- amorphous Ge5Sb61S34: ML-r2SCAN+rVV10 (remark: a learned potential made the glass) Young's modulus of elasticity 26 GPa
- O₃TiV (R3c): ML-r2SCAN+U me* 4 m_e
- GaGe₄Pt₃Y₂ (P-4m2): ML-r2SCAN E_f -0.8 eV per atom
- CdSnP₂(101)/cubic GaN(110): ML-r2SCAN+rVV10 with HSE06 band edges VBO (CdSnP₂ − GaN) 1.4 eV
- (10-11)-oriented In₃Si₄ surface (P6₃/m): ML-r2SCAN vacuum work function 4.3 eV
- Ag₃AuSb₄Sr₂ (P-4m2): ML-r2SCAN+rVV10 bare plasma frequency ωpl 4.4 eV
- C₁₄H₁₂S₄ (P-1): ML-r2SCAN+rVV10 predicted bandgap 2.1 eV
- MgSiAs₂(100)/LaOS(201): ML-r2SCAN+rVV10 with HSE06 band edges VBO (MgSiAs₂ − LaOS) 0.3 eV